Surrogate-model predictions

Q: What does ML-predicted hybrid DFT (HSE06) give for Ga on P's site next to La on In's site in zinc-blende InP in F-43m?
A: The E_b for Ga_P^{+} + La_In^{0} → (Ga_P–La_In)^{+} (energy cost of separating the pair) is 0.26 eV.

Q: What does ML-estimated DFT (r2SCAN) give for diffusion of the Cl_N-V_N complex in GaN (3+ charge state)?
A: The migration barrier is 3.91 eV.